| Formula | Space group | Theory | Interband ε2 at 0.75 eV |
|---|---|---|---|
| La4Pd3Ga | Pmm2, #25 | ML-r2SCAN | 45 |